Estimates, from a fitted model

Columns: ML-estimated volume per atom [Å³]; ML-estimated enthalpy of formation ΔH_f [eV atom⁻¹]; ML-estimated bulk modulus [GPa]
Mn3Mo3Ta | 14.2 -0.06 210
Tb3B6Rh8 | 13.0 -0.74 220
Cs3H6C2AsO8 | 14.8 -1.4 18
P2_1/c Al2Se3O12 | 12.8 -1.5 47
Be3Se | 11.9 -0.31 90
CsSbAu2F12 | 16.7 -1.8 15
Immm La3Nd11 | 35 -0.05 32
Ia-3 Na2PCl6O6 | 19.9 -0.9 14
AlTe4Mo4S4 | 21 -0.70 78
Cd0.25Be0.75As2H4S4 | 17.4 -0.28 15
Ca2MgMoO6 | 11.5 -2.9 140
NaTlPHO3 | 14.9 -1.7 28
R32 YGa3(AlO3)4 | 9.5 -3.1 220
ErMnSn | 22 -0.51 76
BiSe6IH6 | 21 -0.15 15
Br17Nb6ORb3 | 28 -1.4 20
Cs3AuCl6 | 34 -1.5 12
H7C2Cl3N2O2 | 11.8 -0.49 11
KEuSeO | 23 -2.3 50
Cu3Ge4 | 15.7 -0.01 100
Li2GeFe | 13.4 -0.25 60
NdHSeO3 | 14.2 -2.1 64
Rh2Cu2O5 | 10.8 -0.9 170
Nb3Ni4B7 | 9.4 -0.62 260